Machine-learning estimates, not calculations

wurtz-stannite AgCd2GaS4(100)/c-BN(110) was studied in ML-predicted r2SCAN+rVV10, where its W_sep equals 0.4 J/m2.
fluorite-type PrH2(111)/tetragonal ZrH2(101) was studied in ML-predicted r2SCAN+rVV10, where its W_sep equals 1.4 J/m2.
cubic Ir3Ge7(110)/cuprite Cu2O(110) was studied in ML-predicted r2SCAN+rVV10 (remark: this method failed a lab check: work of separation), where its W_sep equals 2.2 J/m2.
I41md NbAs(103) on I4/mmm NbGa3(112) was studied in ML-predicted r2SCAN+rVV10, where its W_sep equals 2.1 J/m2.
I41/amd Zr9S2(001) on F-43m NdPdBi(100) was studied in ML-predicted r2SCAN+rVV10 (remark: this method failed a lab check: work of separation), where its W_sep equals 2.6 J/m2.
C49 ZrSi2(001)/rhombohedral ZnSnF6(01-12) was studied in ML-predicted r2SCAN+rVV10 (remark: this method failed a lab check: work of separation), where its W_sep equals 0.9 J/m2.
Within ML-predicted r2SCAN+rVV10, P4/mmm TiAl(110) on P63/mmc MnAs(10-10) is found to have a W_sep of 2.2 J/m2.
Within ML-predicted r2SCAN+rVV10, cubic HfRu(110)/cubic PbSe(100) (remark: this method failed a lab check: work of separation) is found to have a W_sep of 2.1 J/m2.
Within ML-predicted r2SCAN+rVV10, hexagonal YCu5(0001)/delafossite PtCoO2(11-20) is found to have a W_sep of 3.5 J/m2.
Within ML-predicted r2SCAN+rVV10, the Tl(0001)/Nb2O5(111) interface (remark: this method failed a lab check: a work of adhesion's change between two substrates) is found to have a W_sep of 0.5 J/m2.
Within ML-predicted r2SCAN+rVV10, the Pd(001)/Si-ended V3Si(111) interface (remark: this method has passed no lab check, and failed one on pairs that react) is found to have a W_sep of 4.6 J/m2.
Within ML-predicted r2SCAN+rVV10, Cmcm ScGe(001) on C2/c LaNbO4(010) (remark: this method failed a lab check: work of separation) is found to have a W_sep of 1.2 J/m2.
half-Heusler TaRuSb(100)/cubic PbTiO3(100) was studied in ML-predicted r2SCAN+rVV10, where its W_sep equals 1.7 J/m2.
Within ML-predicted r2SCAN+rVV10, hexagonal WSe2(0001)/rhombohedral Fe2O3(0001) is found to have a W_sep of 0.5 J/m2.
Within ML-predicted r2SCAN+rVV10, orthorhombic Sb2S3(101)/rhombohedral LaAlO3(11-20) is found to have a W_sep of 0.5 J/m2.
hexagonal LaCu2(0001)/hexagonal LaSeF(10-12) was studied in ML-predicted r2SCAN+rVV10 (remark: this method failed a lab check: work of separation), where its W_sep equals 1.3 J/m2.
hexagonal ZnO(0001)B/cubic C(111) was studied in ML-predicted r2SCAN+rVV10, where its W_sep equals 3.9 J/m2.
hexagonal MoS2(0001)/tetragonal BaMoO4(101) was studied in ML-predicted r2SCAN+rVV10, where its W_sep equals 0.3 J/m2.
fcc Ni(100)/rhombohedral RbDyS2(10-11) was studied in ML-predicted r2SCAN+rVV10 (remark: this method failed a lab check: work of separation), where its W_sep equals 1.4 J/m2.
Within ML-predicted r2SCAN+rVV10, fcc Ni(110)/zinc-blende ZnTe(100) (remark: this method failed a lab check: work of separation) is found to have a W_sep of 1.8 J/m2.
Fm-3m InTe(100) on Pa-3 PdAs2(100) was studied in ML-predicted r2SCAN+rVV10, where its W_sep equals 1 J/m2.
Within ML-predicted r2SCAN+rVV10, cubic CuI(110)/1:2 ordered perovskite Ba3MgNb2O9(11-20) is found to have a W_sep of 0.6 J/m2.
Within ML-predicted r2SCAN+rVV10, D0a TaNi3(010)/cubic LaNi2(111) is found to have a W_sep of 3.9 J/m2.
the Rh(111)/MoSi-ended Mo3Si(001) interface was studied in ML-predicted r2SCAN+rVV10 (remark: this method has passed no lab check, and failed one on pairs that react), where its W_sep equals 4.9 J/m2.